# ML estimates for possibly hypothetical materials

Within ML-r2SCAN, VCrZn₄ [F-43m] is found to have a cohesive energy with spin-orbit coupling of 2.45 eV/atom.

BaB₂Ir [R3m] was studied in ML-r2SCAN, where its cohesive energy with spin-orbit coupling equals 5.64 eV/atom.

Cu₂Ag₂Se₇ [P-1] was studied in ML-r2SCAN+rVV10, where its cohesive energy with spin-orbit coupling equals 3.02 eV/atom.

ZrCoNi2P [Pmm2] was studied in ML-r2SCAN+rVV10, where its cohesive energy with spin-orbit coupling equals 5.44 eV/atom.

Within ML-r2SCAN, Y₆V₄Se₉O₁₀ [P3] is found to have a cohesive energy with spin-orbit coupling of 5.69 eV/atom.

Ba₄IrIn [C2/c] was studied in ML-r2SCAN, where its cohesive energy with spin-orbit coupling equals 3.12 eV/atom.

Within ML-r2SCAN, LaMnSc₄In₂ [R-3m] is found to have a cohesive energy with spin-orbit coupling of 3.80 eV/atom.

MgNi₂PtB [I4mm] was studied in ML-r2SCAN, where its cohesive energy with spin-orbit coupling equals 4.78 eV/atom.

Within ML-r2SCAN, Sr2CuAu4Zn3 [P-4m2] is found to have a cohesive energy with spin-orbit coupling of 3.11 eV/atom.

Within ML-r2SCAN, YCd₃Fe₂ [Fmm2] is found to have a cohesive energy with spin-orbit coupling of 2.77 eV/atom.

Sr₂TeCl₂ [P-3m1] was studied in ML-r2SCAN+rVV10, where its cohesive energy with spin-orbit coupling equals 4.29 eV/atom.

La₆Zn₅Au [Immm] was studied in ML-r2SCAN, where its cohesive energy with spin-orbit coupling equals 3.24 eV/atom.

Y3WB4 [Pm] was studied in ML-r2SCAN, where its cohesive energy with spin-orbit coupling equals 6.05 eV/atom.

Within ML-r2SCAN+rVV10, Sn2As3Au3Cl26 [R-3m] is found to have a cohesive energy with spin-orbit coupling of 2.58 eV/atom.

Within ML-r2SCAN+rVV10, RbKSiTe2S [P-1] is found to have a cohesive energy with spin-orbit coupling of 3.29 eV/atom.

CsCdTcBiCl10 [Pmm2] was studied in ML-r2SCAN+rVV10, where its cohesive energy with spin-orbit coupling equals 2.97 eV/atom.